ML-r2SCAN meta-GGA gives ScNaSe$_{2}$ [R-3m, #166] a phonon contribution to the static permittivity of 8.5.